Neural-network predictions for materials that may not exist (not first-principles results):

Task: estimate the ML-r²SCAN result for Ca8Al2Zn2TeS12 (space group #225).
Answer: mean electron effective mass 0.29 m_e

Q: What does ML-r²SCAN give for NaP7H9RhWO9 (space group P-1)?
A: The mean electron effective mass is 5.6 m_e.